{"formula": "film of InSb(110) (F-43m) on Co(111) (Fm-3m)", "xc": "ML-r2SCAN+rVV10", "remark": "this method failed a lab check", "work of interfacial separation [J m⁻²]": 2.00}
{"formula": "I-4 ZnGa2S4(100) on Imma Zn2SnO4(001) [spinel (100)]", "xc": "ML-r2SCAN+rVV10", "remark": "this method failed a lab check", "work of interfacial separation [J m⁻²]": 0.54}
{"formula": "film of TiIr3(100) (Pm-3m) on BaZnOS(010) (Cmcm)", "xc": "ML-r2SCAN+rVV10", "remark": "this method failed a lab check", "work of interfacial separation [J m⁻²]": 1.65}
{"formula": "film of Ge2ON2(110) (Cmc21) on Ti5Si3(10-11) (P63/mcm)", "xc": "ML-r2SCAN+rVV10", "remark": "this method failed a lab check", "work of interfacial separation [J m⁻²]": 3.51}
{"formula": "film of ZnO2H2(101) (P212121) on AlInN2(010) (Pmc21) [wurtzite (10-10)]", "xc": "ML-r2SCAN+rVV10", "remark": "this method failed a lab check", "work of interfacial separation [J m⁻²]": 1.65}
{"formula": "Fm-3m Ar(100) on P63mc CdSe(11-20)", "xc": "ML-r2SCAN+rVV10", "remark": "this method failed a lab check", "work of interfacial separation [J m⁻²]": 0.12}
{"formula": "film of Ag2BaSnSe4(001) (I222) on SrTiO3(100) (Pm-3m)", "xc": "ML-r2SCAN+rVV10", "remark": "this method failed a lab check", "work of interfacial separation [J m⁻²]": 0.56}
{"formula": "film of InGaP2(112) (P-4m2) [zincblende (110)] on HfO2(110) (Fm-3m), lattice match 2", "xc": "ML-r2SCAN+rVV10", "remark": "this method failed a lab check", "work of interfacial separation [J m⁻²]": 0.97}